Estimates only: a machine-learned model predicted what each named method would give, and no value below is a calculation or measurement. Some random noise has been added.

[ML-HSE06] The trapping energy (energy released when the neutral cluster binds one more neutral interstitial) for one Cr atom in an interstitial position held at a single GaV defect in germanium is 3.1 eV.
The ML-HSE06 result for the defect-defect binding energy of a defect pair in SiGe (F-43m) with Bi at a site normally held by Ge next to substitutional Cu on the Si site (remark: all defects neutral) is about 1.9 eV.
Our ML-HSE06 estimate of the binding energy for substitutional Ti directly beside Al substituting for C in C (Fd-3m) (remark: all defects neutral) is 1.81 eV.
For the minimum segregation energy (interface minus semiconductor interior, at the most favourable site) of an interface between Sc3RuC4 (relaxed from COD 4302610) and Si(110) containing a substitutional Be atom (remark: an idealized interface), ML-r2SCAN yields -0.8 eV.
Method: ML-HSE06; property: defect-pair binding energy (all species neutral, positive for attraction); structure: Ca occupying one La site and H at an interstitial site on neighbouring sites in La2O3; value: 4.4 eV.
ML-HSE06 puts the pairwise binding energy for LaAlO3 (R-3c) containing the Sr_La substitutional defect and Ca at a site normally held by Al as nearest neighbours (remark: all defects neutral) at about 0.7 eV.
Note on a monovacancy with two Mg substituted in its first shell in silicon after capturing one Zr atom in an interstitial position (remark: all defects neutral): incremental interstitial binding energy with ML-HSE06 is 1.7 eV.
